Approximate values from a learned model for possibly hypothetical materials (not first-principles results)

tetragonal NiZn$_2$Ag (P4/mmm) / ML-r2SCAN meta-GGA / R at λ = 633 nm: 59.1 %
tetragonal Y$_2$Pd$_{14}$B$_5$ (I4$_1$/amd) / ML-r2SCAN meta-GGA / R at λ = 633 nm: 55.8 %
cubic HfFeZn$_4$ (F-43m) / ML-r2SCAN meta-GGA / R at λ = 633 nm: 57.0 %
SrRhPd2B (P4/mmm) / ML-r2SCAN meta-GGA / R at λ = 633 nm: 57.9 %
trigonal Y$_{16}$Cu$_2$P$_8$S$_7$ (P-3m1) / ML-r2SCAN meta-GGA / R at λ = 633 nm: 20.1 %
orthorhombic Zr$_3$VO (Cmcm) / ML-r2SCAN meta-GGA / R at λ = 633 nm: 56.3 %
TaNbPtAu (P4mm) / ML-r2SCAN meta-GGA / R at λ = 633 nm: 52.9 %
rhombohedral Mg$_3$MnRh$_4$ (R-3m) / ML-r2SCAN meta-GGA / R at λ = 633 nm: 57.2 %
BaYTi2ZnAg5 (Pm) / ML-r2SCAN meta-GGA / R at λ = 633 nm: 54.8 %
orthorhombic ScPtO (Pnma) / ML-r2SCAN meta-GGA / R at λ = 633 nm: 40.5 %
trigonal RhMo$_2$ (P-3m1) / ML-r2SCAN meta-GGA / R at λ = 633 nm: 65.9 %
hexagonal Mg$_4$IrNiGe$_2$ (P-6m2) / ML-r2SCAN meta-GGA / R at λ = 633 nm: 52.0 %
tetragonal Mg$_2$Pd$_5$Bi (I4/mmm) / ML-r2SCAN meta-GGA / R at λ = 633 nm: 61.9 %
Zr2Mo3Ir (P63/mmc) / ML-r2SCAN meta-GGA / R at λ = 633 nm: 62.3 %
CaHfAs2 (R3m) / ML-r2SCAN+rVV10 / R at λ = 633 nm: 45.7 %
Nd3Zn4Ge4 (Immm) / ML-r2SCAN meta-GGA / R at λ = 633 nm: 50.3 %
tetragonal Tb$_4$Te$_2$SeS (P-42m) / ML-r2SCAN meta-GGA / R at λ = 633 nm: 50.2 %
orthorhombic SrZn$_4$ (Cmcm) / ML-r2SCAN meta-GGA / R at λ = 633 nm: 71.6 %
tetragonal Y$_2$Rh$_4$AlHf$_3$ (P-4m2) / ML-r2SCAN meta-GGA / R at λ = 633 nm: 49.1 %
orthorhombic Mg$_6$Ga$_3$AsAu$_{24}$ (Cmcm) / ML-r2SCAN meta-GGA / R at λ = 633 nm: 75.1 %
rhombohedral SrSi$_2$Pt (R-3m) / ML-r2SCAN meta-GGA / R at λ = 633 nm: 43.5 %
Ru3PtZn4 (R-3m) / ML-r2SCAN meta-GGA / R at λ = 633 nm: 51.3 %
hexagonal CaCoGe$_3$ (P6$_3$/mmc) / ML-r2SCAN meta-GGA / R at λ = 633 nm: 54.9 %
tetragonal Ca$_5$As$_4$P (P4/m) / ML-r2SCAN meta-GGA / R at λ = 633 nm: 38.5 %
Sr2Zn3CuSn4 (P-4m2) / ML-r2SCAN meta-GGA / R at λ = 633 nm: 49.8 %
monoclinic Ca$_3$Mg$_2$Ag$_4$ (C2/m) / ML-r2SCAN meta-GGA / R at λ = 633 nm: 77.5 %
orthorhombic ScHfMn$_2$Al$_4$ (Amm2) / ML-r2SCAN meta-GGA / R at λ = 633 nm: 54.8 %
tetragonal Sr$_2$Mo$_3$Al$_5$ (P-4m2) / ML-r2SCAN meta-GGA / R at λ = 633 nm: 52.1 %
rhombohedral In$_8$Cr$_3$OSe$_4$ (R-3m) / ML-r2SCAN meta-GGA / R at λ = 633 nm: 50.1 %
trigonal ScPd$_2$Al$_2$Si (P-3m1) / ML-r2SCAN meta-GGA / R at λ = 633 nm: 57.3 %
rhombohedral NbV$_2$In$_2$Rh$_8$ (R3) / ML-r2SCAN meta-GGA / R at λ = 633 nm: 63.7 %
monoclinic Ca$_3$MgGa$_4$Si$_5$Te$_2$ (C2/m) / ML-r2SCAN meta-GGA / R at λ = 633 nm: 45.0 %